Estimates, from a fitted model

Columns: ML-estimated static dielectric constant; ML-estimated Debye temperature [K]; ML-estimated shear modulus [GPa]
GdSiTaO6 | 20.8, 454, 73
Ba1.8Sr0.2YbNbCe0.018O6.036 | 34.8, 401, 70
LiGaSn | 23.4, 299, 31
HoO12Sr3Ta3 | 28.2, 400, 72
Sr2LuNbSe6 | 23.2, 219, 27
RbI4GaO12 | 9.6, 225, 18
NdPr2BeO5 | 25.2, 414, 68
Pd3PbBr2O12 | 8.8, 228, 19